A fitted model's guesses for possibly hypothetical materials (not simulated directly):

BaSe in No. 225, Ba vacancy diffusion, ion charge: 2, path: the easiest
functional: ML-HSE06 on a learned potential's paths
diffusion barrier: 1.71 eV

Rb2PtF4 in No. 123, Rb vacancy diffusion, ion charge: 1, path: the easiest
functional: ML-HSE06 on a learned potential's paths
diffusion barrier: 0.47 eV

Ca6Sc9ZnGaO22 in No. 5, Zn_i diffusion, ion charge: 2, path: the easiest
functional: ML-r2SCAN on a learned potential's paths
diffusion barrier: 0.72 eV

CoAlIn in P4/nmm, Al migration by the interstitial mechanism, path: the easiest
functional: ML-r2SCAN on a learned potential's paths
diffusion barrier: 0.83 eV

C16H4F10N4 in P-1, N migration by the vacancy mechanism, charge: 2, path: the easiest
functional: ML-r2SCAN+rVV10 on a learned potential's paths
diffusion barrier: 1.09 eV

AuIn4 in No. 62, Au_i diffusion, path: the easiest
functional: ML-r2SCAN on a learned potential's paths
diffusion barrier: 0.44 eV

Sc5TiTe4 in No. 87, Te_i diffusion, path: the easiest
functional: ML-r2SCAN on a learned potential's paths
diffusion barrier: 0.75 eV

Ba3IrO6 in No. 47, Ba vacancy diffusion, ion charge: 2, path: the easiest
functional: ML-HSE06 on a learned potential's paths
diffusion barrier: 1.00 eV

B2O3 in No. 206, B vacancy diffusion, ion charge: 3, path: the easiest
functional: ML-r2SCAN on a learned potential's paths
diffusion barrier: 1.30 eV

Nb2O3 in No. 63, O vacancy diffusion, path: the easiest
functional: ML-r2SCAN on a learned potential's paths
diffusion barrier: 1.52 eV

MnPtO4 in No. 43, O vacancy diffusion, ion charge: -2, path: the easiest
functional: ML-r2SCAN+rVV10 on a learned potential's paths
diffusion barrier: 1.66 eV

InAl2BO6 in Pnma, In migration by the interstitial mechanism, charge: 2, path: the easiest
functional: ML-HSE06 on a learned potential's paths
diffusion barrier: 1.26 eV

Ba5CaO6 in No. 157, Ba_i diffusion, ion charge: 2, path: the easiest
functional: ML-r2SCAN on a learned potential's paths
diffusion barrier: 0.52 eV

HgBeTe2 in No. 115, Te_i diffusion, path: the easiest
functional: ML-HSE06 on a learned potential's paths
diffusion barrier: 0.18 eV

MnSiAs2O6 in No. 2, As_i diffusion, ion charge: 2, path: the easiest
functional: ML-r2SCAN on a learned potential's paths
diffusion barrier: 0.73 eV

Ba3La3As2P4 in P-62m, Ba migration by the vacancy mechanism, charge: 2, path: the easiest
functional: ML-HSE06 on a learned potential's paths
diffusion barrier: 1.09 eV

Ho2CuSi4O12 in P-1, Cu migration by the vacancy mechanism, charge: 2, path: the easiest
functional: ML-HSE06 on a learned potential's paths
diffusion barrier: 1.86 eV

HfGeF8 in No. 180, F vacancy diffusion, ion charge: 1, path: the easiest
functional: ML-HSE06 on a learned potential's paths
diffusion barrier: 0.33 eV

Pr2Si2O7 in P21/c, Pr migration by the vacancy mechanism, charge: 3, path: the easiest
functional: ML-HSE06 on a learned potential's paths
diffusion barrier: 2.11 eV

Cr2(PO4)F in C2/c, Cr migration by the vacancy mechanism, charge: 2, path: the easiest
functional: ML-r2SCAN on a learned potential's paths
diffusion barrier: 1.78 eV

AgLaTe2 in I-42d, Ag migration by the vacancy mechanism, charge: 1, path: the easiest
functional: ML-HSE06 on a learned potential's paths
diffusion barrier: 0.46 eV

BaMg15Ag12Bi4 in No. 189, Ba vacancy diffusion, path: the easiest
functional: ML-r2SCAN on a learned potential's paths
diffusion barrier: 2.25 eV

Sr2Ta2O7 in No. 36, Sr vacancy diffusion, ion charge: 2, path: the easiest
functional: ML-r2SCAN on a learned potential's paths
diffusion barrier: 2.61 eV

In4S3 in No. 58, S_i diffusion, path: the easiest
functional: ML-r2SCAN+rVV10 on a learned potential's paths
diffusion barrier: 0.95 eV